At the ML-r2SCAN with HSE06 band edges level, Er3Si5 on top of H-terminated diamond(110) (remark: this method failed a lab check; 4f levels left out) shows a barrier height Φ_Bn of 4.6 eV.
At the ML-r2SCAN+rVV10 level, C20H32Cl9Y3P4 in P1 shows an effective hole mass of 11 m_e.
At the ML-DFT-HSE06 level, Li7NaSn8O12 in R32 shows a formation energy per atom of -1.5 eV atom⁻¹.
At the ML-r2SCAN+rVV10 level, ordered BaTe0.5Se0.3S0.2 in R3m shows an isotopically pure average lattice thermal conductivity at room temperature (r2SCAN, BTE) of 2.7 W m⁻¹ K⁻¹.
According to ML-DFT-r2SCAN, Mg2TiO3 in R-3m (remark: without LO-TO splitting) has a top zone-centre optical mode of 609 cm⁻¹.
According to ML-DFT-HSE06, NiTeSe in P3m1 has an estimated energy gap of 0.0 eV.
At the ML-DFT-r2SCAN level, Ti5Sn3Si in P63/mcm shows an incompressibility of 122 GPa.
At the ML-DFT-r2SCAN level, La4NiGa in P21/m shows an estimated energy gap of 0.0 eV.